AgScTi2O6 (space group C2/c) was studied in an ML model of an optimally tuned hybrid with spin-orbit coupling, where its predicted bandgap equals 4.81 eV.